pyrochlore Ca2Ta2O7(100)/cubic Si(100) interface, lattice match 4 by ML-r2SCAN+rVV10 with HSE06 band edges → ΔEc (film relative to the substrate) 0.67 eV
orthorhombic BaTiO3(100)/tetragonal HgCdTe2(001) [zincblende (100)] interface by ML-r2SCAN+rVV10 with HSE06 band edges → ΔEc (film relative to the substrate) 0.70 eV
C2/c GdNbO4(010) on F-43m AlAs(100) by ML-r2SCAN+rVV10 with HSE06 band edges (remark: 4f levels left out) → ΔEc (film relative to the substrate) -0.72 eV
trigonal MgO2H2(0001)/orthorhombic RuSb2(101) interface by ML-r2SCAN+rVV10 with HSE06 band edges → ΔEc (film relative to the substrate) 4.29 eV
orthorhombic RuP2(010)/rhombohedral Bi2Te3(0001) interface by ML-r2SCAN+rVV10 with HSE06 band edges → ΔEc (film relative to the substrate) 0.50 eV
SnSe(010) (Cmcm)/cubic Ge(110) interface by ML-r2SCAN+rVV10 with HSE06 band edges → ΔEc (film relative to the substrate) -0.60 eV
orthorhombic Sb2Se3(100)/cubic ZnS(110) interface by ML-r2SCAN+rVV10 with HSE06 band edges → ΔEc (film relative to the substrate) -1.48 eV
Fm-3m CaF2(110) on Fd-3m ZnGa2O4(110) by ML-r2SCAN+rVV10 with HSE06 band edges → ΔEc (film relative to the substrate) 3.07 eV
cubic Sc2O3(100)/cubic BaZrO3(110) interface by ML-r2SCAN+rVV10 with HSE06 band edges → ΔEc (film relative to the substrate) 0.90 eV
Pna21 ZnSiN2(100) on Fm-3m BaO(100) by ML-r2SCAN+rVV10 with HSE06 band edges → ΔEc (film relative to the substrate) 1.96 eV
cubic Rb2TeCl6(111)/tetragonal Ag2BaGeS4(001) interface by ML-r2SCAN+rVV10 with HSE06 band edges → ΔEc (film relative to the substrate) -0.44 eV
monoclinic Ta2O5(100)/trigonal HfS2(0001) interface by ML-r2SCAN+rVV10 with HSE06 band edges → ΔEc (film relative to the substrate) 1.03 eV